Calculated results with some random noise added

Crystal	Symmetry	Case	Method	Remark	Result
β-Ga2O3	C2/m	V_O-H_i complex	approximate HSE06	the atom fills the vacancy	fixed-charge binding energy for v_O(0) + H_i(+1) → v_O–H_i(+1) 0.13 eV
wurtzite GaN	-	1NN complex of Cd on the Ga sublattice with C on the N sublattice	approximate HSE06	-	binding energy when E_F lies at mid-gap -0.14 eV
bixbyite In2O3	Ia-3	Ga on In's site next to Ga on In's site	approximate HSE06	-	binding energy (positive if they attract) (Ga_In(0) + Ga_In(0) → Ga_In–Ga_In(0)) -0.07 eV
wurtzite AlN	-	S at a site normally held by N paired with one Li atom in place of a host Al atom at nearest-neighbour distance	approximate HSE06	-	binding energy (positive if they attract) (Fermi level at the valence band's top) 0.89 eV
α-Al2O3	-	substitutional germanium on the aluminum sublattice next to substitutional yttrium on the aluminum sublattice	approximate HSE06	-	charge-conserving binding energy for Ge_Al(+1) + Y_Al(0) → Ge_Al–Y_Al(+1) 0.12 eV
cuprite Cu2O	-	1NN complex of Zn at a site normally held by Cu with the V_Cu defect	approximate HSE06	the host may rearrange around v_Cu(0)	binding energy, neutral complex from neutral partners 2.9 eV
Si-I	-	Al at a Si site next to Pt substituting for Si	approximate HSE06	-	binding energy of the 0 complex 0.74 eV
monoclinic ZrO2	-	Si on the Zr sublattice and Ti occupying one Zr site side by side	approximate HSE06	-	charge-neutral pair binding energy 0.16 eV
C	Fd-3m	single Sn atom replacing C with a single S atom replacing C as its nearest neighbour	approximate HSE06	-	binding energy (positive if they attract) (Fermi level at the valence band's top) -0.91 eV
4H-SiC	-	F on C's site next to interstitial O	approximate HSE06	-	binding energy (positive if they attract) (F_C(+1) + O_i(0) → F_C–O_i(+1)) 4.96 eV
bulk 2H-WSe2	-	nearest-neighbor pair of N substituting for Se and N in place of one Se atom	approximate HSE06	N_Se–N_Se(-2) has its parts in two layers	equilibrium binding energy at the conduction band's bottom 0.06 eV
bixbyite Y2O3	-	interstitial O paired with interstitial O	approximate HSE06	-	binding energy (positive if they attract) (between neutral defects) 0.13 eV
HfSiO4	I41/amd	Ti on Hf's site next to a vacancy of Hf	approximate HSE06	-	fixed-charge binding energy for Ti_Hf(0) + v_Hf(-2) → Ti_Hf–v_Hf(-2) 0.59 eV
monoclinic HfO2	P21/c	Mg_Hf-Sn_Hf pair	approximate HSE06	the host may rearrange around Mg_Hf–Sn_Hf(+2); the host may rearrange around Mg_Hf(+2)	binding energy for E_F pinned at the host's own trapped hole's level 0.15 eV
zinc-blende GaAs	-	nearest-neighbour pair of In on the Ga sublattice and the Si_Ga substitutional defect	approximate HSE06	-	binding energy (positive if they attract) (Fermi level at the valence band's top) -0.03 eV
wurtzite ZnO	P63mc	Mg_Zn-V_O complex	approximate HSE06	-	binding energy of the pair in charge state +2 -0.28 eV
β-Si3N4	-	Mg_Si substitution next to P in place of one Si atom	approximate HSE06	-	binding energy (attraction positive) for Mg_Si(-1) + P_Si(+1) → Mg_Si–P_Si(0) 0.89 eV
zinc-blende SiGe	F-43m	nearest-neighbor pair of P replacing a Si atom and a P_Ge substitution, an ordered alloy	approximate HSE06	P_Ge–P_Si(+2) can rearrange into a lower defect; P_Ge–P_Si can rearrange into a lower defect; P_Si(+1) can rearrange into a lower defect	binding energy (positive if they attract) (Fermi level at the valence band's top) -0.83 eV
sinoite (Si2N2O)	-	complex of aluminum substituting for silicon and nitrogen substituting for oxygen	approximate HSE06	-	binding energy (positive if they attract) (Al_Si(-1) + N_O(0) → Al_Si–N_O(-1)) -0.52 eV
InGaZnO4	P2/m	Hf atom occupying an In site paired with a V_In vacancy, an ordered alloy	approximate HSE06	Hf_In–v_In can rearrange into a lower defect	defect-pair binding energy for Hf_In(+1) + v_In(-2) → Hf_In–v_In(-1) 1 eV
zinc-blende ZnTe	-	Al on Zn's site next to interstitial H	approximate HSE06	-	binding energy (positive if they attract) (Al_Zn(+1) + H_i(+1) → Al_Zn–H_i(+2)) -0.24 eV
zinc-blende ZnSe	-	nearest-neighbour pair of substitutional Li on the Zn site and Li on the Zn sublattice	approximate HSE06	-	binding energy at E_F = the conduction band's bottom -0.24 eV
zinc-blende InP	-	S on the P sublattice and Zn on the In sublattice side by side	approximate HSE06	-	stabilization energy of the pair in S_P(+1) + Zn_In(-1) → S_P–Zn_In(0) 0.31 eV
CuAu-type InGaAs2	-	vacant In site in the first coordination shell of substitutional Si on the Ga site, an ordered alloy	approximate HSE06	Si_Ga–v_In(-1) can rearrange into a lower defect; Si_Ga–v_In can rearrange into a lower defect; v_In can rearrange into a lower defect	charge-conserving binding energy for Si_Ga(+1) + v_In(-2) → Si_Ga–v_In(-1) 0.53 eV